These calculated values have been blurred a little, so none is exact

monoclinic HfO2 [P21/c], Al_Hf-Cu_i complex | approximate HSE06 | stabilization energy of the pair in Al_Hf(0) + Cu_i(+2) → Al_Hf–Cu_i(+2): 1.93 eV